Note: every value here is a machine-learned estimate of the named method's result; none was calculated or measured. Some random noise has been added.

If estimated r2SCAN is used for the GdSi (FeB type)/SiGe(110) interface with a single Pd interstitial (remark: an idealized interface), the resulting dopant segregation energy is -2.95 eV.
According to estimated r2SCAN+rVV10, the relaxed work of adhesion for CuAu(101) on cuprite-type Cu2O(111) with 8.6e14 atoms/cm² of Cl where the two meet (remark: this method failed a lab check: a work of adhesion's change between two substrates) equals 1.0 J/m2.
Estimated HSE06 puts the incremental interstitial binding energy for a vacancy whose nearest neighbours include one Sn in Si with vanadium at an interstitial site attached (remark: all defects neutral) at 2.17 eV.
For Nb-ended NbB2(0001) (aluminium diboride structure) covered first with a sheet density of 7.2e14 H atoms per cm² and then with Li(110) (remark: this method has passed no lab check, and failed one on pairs that react), the estimated r2SCAN+rVV10 work of separation (relaxed separated slabs minus the joined interface, per unit area, with the impurity on its preferred side) is about 2.0 J/m2.
For a system consisting of a single H interstitial at the plane of contact between Nb3Ga and Si(111) (remark: an idealized interface), the estimated r2SCAN best-site segregation energy is about -1.25 eV.
System: one Ru atom in an interstitial position adjacent to substitutional Y in Ge; functional: estimated HSE06; defect binding energy (pair and separate parts all uncharged, positive means bound): 2.4 eV.
